Estimates, from a fitted model

ML-estimated energy gap [electronvolts]
Ge0.2Sn0.8S, 1.28
Rb2.94Cs0.06Cu2PS11, 1.91
Ba2Ca0.5Cd0.5Te3, 2.29
Cs₂WO₁.₂₁Cl₄.₇₉, 1.24
Ba₅.₅₂Pb₀.₄₈Yb₂Ti₄O₁₇, 3.42
Se₀.₃Te₀.₇, 0.71
As₂Te₂.₄Se₀.₆, 0.72
tetragonal La₂CaCuO₅ (#140), 2.12
Bi2BrGdLa2O7, 2.89
CdSc₂S₃.₉₇Se₀.₀₃, 2.24
SiHg2Se4, 1.61
La₃CaS₇, 2.25
Ba₆Te₅S, 3.05
Zn₀.₉₄Mn₀.₀₆Ga₂Se₄, 2.42
LaAsS4, 2.58
Zn0.93Cd0.07Te, 2.21
Na₀.₁Ag₀.₉Br, 2.37
Cd0.9Mg0.1Te (F-43m), 1.70
orthorhombic Pb₀.₅Sr₀.₅BrF (#62), 4.44
Ne₀.₈₅I₀.₁₅, 10.74
Sc₄Mn₃In₂Se₁₂, 1.49
cubic Cd₅Ga₂Te₈ (#216), 1.49
Sr₃C₂S₆, 3.43
Mg₂GaAgTe₄, 1.90
KZn0.95W1.05O6, 3.66
Li₂KSb, 1.49
Ba₃GeSb₂Se₈, 1.11
EuCd₃P₃, 1.20
Tl₀.₉₅In₀.₀₅NiO₃, 0.81
H₂PbC₂Se₂Cl₂O₂, 3.03
Te₂As₂S, 0.89
Cs₃Bi₀.₄Sb₁.₆Cl₉, 2.84